## SrLaMgTaO₆(010) [P1], from the bulk band edges
ML-HSE06 results
electron affinity: 1.51 eV

## Sr(SH)₂·2H₂O(110) [C2/m], from the bulk band edges
ML-HSE06 results
electron affinity: 1.25 eV

## NiSeO₄(11-1) [C2/m], from the bulk band edges
ML-HSE06 results
electron affinity: 5.10 eV

## BaTiSi2O7 [C2], (201) surface, from the bulk band edges
ML-r2SCAN results
electron affinity: 4.04 eV

## CsNb₃O₈(111) [P2₁/c], from the bulk band edges
ML-r2SCAN results
electron affinity: 3.63 eV

## ordered CdTe₀.₇₅Se₀.₂₅(013) [Pmm2], from the bulk band edges
ML-HSE06 results
electron affinity: 4.39 eV

## CaZr₂Mn₃Sn₂O₁₅(100) [P4₂], from the bulk band edges
ML-HSE06 results
electron affinity: 4.98 eV

## AgTe₂O₆F₂(100) [P2₁/c], from the bulk band edges
ML-r2SCAN results
electron affinity: 6.97 eV

## BaNb₁₀TiO₁₉(0001) [P6₃], from the bulk band edges
ML-HSE06 results
electron affinity: 3.78 eV

## Sr₃BeS₄(001) [I-42m], from the bulk band edges
ML-HSE06 results
electron affinity: 1.50 eV

## NaBiSe₂(210) [Pc], from the bulk band edges
ML-r2SCAN results
electron affinity: 3.80 eV

## Cu₂CdSiTe₂Se₂(100) [C2], from the bulk band edges
ML-HSE06 results
electron affinity: 3.69 eV

## InO2 [C2/c], (111) surface, from the bulk band edges
ML-r2SCAN results
electron affinity: 5.13 eV

## ErIn2O4Cl [P4/mmm], (001) surface, from the bulk band edges
ML-r2SCAN results
remark: 4f levels left out
electron affinity: 5.11 eV

## Ra₃Nb₆Si₄O₂₆(11-20) [P-62m], from the bulk band edges
ML-HSE06 results
electron affinity: 4.38 eV

## Ca₂NiSi₂O₇(100) [P2₁/c], from the bulk band edges
ML-HSE06 results
electron affinity: 0.97 eV

## LaMnOTe(101) [P4/nmm], from the bulk band edges
ML-HSE06 results
electron affinity: 2.20 eV

## MgGa2Se4 [I-4], (110) surface, from the bulk band edges
ML-HSE06 results
electron affinity: 3.98 eV

## antifluorite K₂Te(311), from the bulk band edges
ML-r²SCAN+rVV10 results
electron affinity: 1.46 eV

## ZnCd3S4 [P-43m], (100) surface, from the bulk band edges
ML-HSE06 results
electron affinity: 3.82 eV

## Cs₈Tc₃Cl₁₇F₇(101) [I4mm], from the bulk band edges
ML-HSE06 results
electron affinity: 5.05 eV

## RaTiO3 [P63/mmc], (10-12) surface, from the bulk band edges
ML-r2SCAN results
electron affinity: 2.94 eV

## Gd₂O₃(11-20) [R-3], from the bulk band edges
ML-HSE06 results
electron affinity: -0.01 eV

## Ag₂FeAsS₄(101) [I-42m], from the bulk band edges
ML-HSE06 results
electron affinity: 4.72 eV

## BiPO₄(001) [Pbcn], from the bulk band edges
ML-r2SCAN results
electron affinity: 3.44 eV

## CdIn₄As₄Te(02-21) [R3m], from the bulk band edges
ML-r²SCAN+rVV10 results
electron affinity: 5.02 eV

## Ag₂CdGeS₄(010) [Pmn2₁], from the bulk band edges
ML-HSE06 results
electron affinity: 4.33 eV

## Ba₂WRuO₆(100) [Fm-3m], from the bulk band edges
ML-HSE06 results
electron affinity: 1.35 eV

## ZnAl₄O₇(010) [Cmcm], from the bulk band edges
ML-HSE06 results
electron affinity: 3.51 eV

## LiF [P63mc], (10-10) surface, from the bulk band edges
ML-HSE06 results
electron affinity: -0.74 eV

## C₃H₈Cl₅N₂KO₂Os(100) [P-1], from the bulk band edges
ML-r²SCAN+rVV10 results
electron affinity: 5.14 eV

## Y₂PtZrO₆(11-1) [Cm], from the bulk band edges
ML-HSE06 results
electron affinity: 2.14 eV